Neither calculated nor measured, every value below is a machine-learned model's estimate of what the named method would find. Some random noise has been added.

Q: What is the ML-predicted HSE06 pair binding energy (energy of the isolated neutral defects minus that of the neutral pair) for the Li_i defect with the Zn_i defect as its nearest neighbour in silicon? A: 0.5 eV.
If ML-predicted HSE06 is used for the H_i defect paired with Co occupying one Si site at nearest-neighbour distance in Si, the resulting pairing energy (isolated neutral defects minus neutral pair, positive if bound) is 2.15 eV.
Note that the ML-predicted HSE06 neutral-pair binding energy for substitutional Li next to a single Ga atom replacing Ge in germanium is 0.4 eV.
Evaluating the overall cluster binding energy (all species neutral, positive when more stable than the fully separated parts) for a vacancy whose nearest neighbours include one Sb and three B in silicon with ML-predicted HSE06 gives 4.3 eV.
In this work, the defect-defect binding energy for a single Cl interstitial and W on the Ge sublattice on neighbouring sites in germanium (remark: all defects neutral) at the ML-predicted HSE06 level is 1.0 eV.
Modelling a defect pair in germanium with interstitial Co next to a single Cd atom replacing Ge with ML-predicted HSE06, one finds that the binding energy (energy released when two neutral defects form a neutral pair) is 0.6 eV.
When a defect pair in silicon with the Hf interstitial next to an extra Ag atom between lattice sites is treated with ML-predicted HSE06, the pair binding energy (neutral charge states, negative if unbound) is 1.3 eV.
System: the complex formed when the B_i defect joins a vacancy decorated with four S on adjacent substitutional sites in Ge (Fd-3m) (remark: all defects neutral); functional: ML-predicted HSE06; interstitial-to-cluster binding energy: 3.4 eV.
